Estimates, from a fitted model

Columns: ML-estimated bulk modulus [GPa]; ML-estimated characteristic Debye temperature [K]
Ca3In4Si8 60 329
MoSeO6 32.2 323
Tb2Ti1.94Lu0.06O7 202 527
dysprosium trihydride (DyH3) 89 428
Ni2FeH6 130 577
YbRu4Sn12 100 247
Al1.002Cr0.0007Mg0.0023HO2 152 994
Mg2EuH6 41.8 448
Ba2Sb2PbF16 37.1 242
Zn(BH4)2 12.9 295
V2Hg0.45Zn2.55S8 37.7 266
Ta4SiS6O30 46.4 379
Ge6Cl2S11 16.4 217
EuCrSb3 53 193
CeAlGe5 77 305
phosphorus pentaiodide (PI5) 8.5 97.0